Machine-learning estimates, not calculations

Task: estimate the ML-predicted HSE06 result for a complex of La substituting for Hf and O at an interstitial site at nearest-neighbour separation in monoclinic HfO2 (P21/c) (remark: shallow levels aren't counted).
Answer: thermodynamic charge transition level (+2/+1) from the valence band 0.45 eV